ML estimates for materials that may not exist (not first-principles results).

Calculations on A15 W(100) on CaZnF4(001) with ML-r2SCAN+rVV10 (remark: this method failed a lab check) yield a separation work of 1.67 J m⁻². With ML-r2SCAN+rVV10, we obtain for P4/nmm LaSF(001) on P4/nmm BiOCl(001) (remark: this method failed a lab check) a separation work of 0.46 J m⁻². With ML-r2SCAN+rVV10, we obtain for P4/nmm PbClF(001) on F-43m InSb(110) (remark: this method failed a lab check) a separation work of 0.24 J m⁻². Calculations on NaCl(100) on Sc2S3(001) with ML-r2SCAN+rVV10 (remark: this method failed a lab check) yield a separation work of 0.51 J m⁻². Calculations on Ir(111) on NiSi(011), lattice match 4 with ML-r2SCAN+rVV10 (remark: this method failed a lab check) yield a separation work of 4.16 J m⁻². With ML-r2SCAN+rVV10, we obtain for Fm-3m CaTe(100) on Cmc21 Bi2SiO5(100) (remark: this method failed a lab check) a separation work of 1.04 J m⁻². Calculations on cubic CdS(110) on CrSBr(001) with ML-r2SCAN+rVV10 (remark: this method failed a lab check) yield a separation work of 0.19 J m⁻². Calculations on Cmcm YSi(111) on P-6m2 WC(11-20) with ML-r2SCAN+rVV10 (remark: this method failed a lab check) yield a separation work of 3.38 J m⁻². Calculations on R-3m KDyS2(10-14) on Pm-3m Ba3SnO(110) with ML-r2SCAN+rVV10 (remark: this method failed a lab check) yield a separation work of 0.54 J m⁻². With ML-r2SCAN+rVV10, we obtain for Cu2SnTe3(010) on ZnIn2Te4(001), lattice match 2 (remark: this method failed a lab check) a separation work of 0.51 J m⁻². Calculations on Fm-3m NaI(100) on Fd-3m Si(111), fit 2 with ML-r2SCAN+rVV10 (remark: this method failed a lab check) yield a separation work of 0.64 J m⁻². With ML-r2SCAN+rVV10, we obtain for CaCl2(100) on AgI(100) (remark: this method failed a lab check) a separation work of 0.30 J m⁻². Calculations on V2AlC(0001) on Bi4O7(010) with ML-r2SCAN+rVV10 (remark: this method failed a lab check) yield a separation work of 3.86 J m⁻². With ML-r2SCAN+rVV10, we obtain for Pnma PtSi(101) on Pm-3m CuAu3(110), fit 4 (remark: this method failed a lab check) a separation work of 2.74 J m⁻². Calculations on La2O2Se(01-11) on PbPo(110) with ML-r2SCAN+rVV10 (remark: this method failed a lab check) yield a separation work of 0.41 J m⁻². Calculations on P6/mmm YSi2(11-20) on Fm-3m Ar(100) with ML-r2SCAN+rVV10 (remark: this method failed a lab check) yield a separation work of 0.16 J m⁻². Calculations on Pnma La2TiO5(001) on Fm-3m Rb2Se(110) with ML-r2SCAN+rVV10 (remark: this method failed a lab check) yield a separation work of 0.78 J m⁻². Calculations on SrMg2As2(10-11) on VS4(11-1) with ML-r2SCAN+rVV10 (remark: this method failed a lab check) yield a separation work of 0.40 J m⁻². With ML-r2SCAN+rVV10, we obtain for Cs2O(0001) on SrAu2O4(100), lattice match 2 (remark: this method failed a lab check) a separation work of 1.03 J m⁻². Calculations on La2SiO5(010) on CuInSe2(110) with ML-r2SCAN+rVV10 (remark: this method failed a lab check) yield a separation work of 0.80 J m⁻². With ML-r2SCAN+rVV10, we obtain for P42/mnm SnO2(100) on Pa-3 RuTe2(100) (remark: this method failed a lab check) a separation work of 0.90 J m⁻². With ML-r2SCAN+rVV10, we obtain for PdAs2(111) on CaF2(111) (remark: this method failed a lab check) a separation work of 0.43 J m⁻². Calculations on I41/amd YSi2(103) on P4/mmm MnPb(101) with ML-r2SCAN+rVV10 (remark: this method failed a lab check) yield a separation work of 1.37 J m⁻². With ML-r2SCAN+rVV10, we obtain for OsSi(100) on CuInSe2(110) (remark: this method failed a lab check) a separation work of 1.65 J m⁻².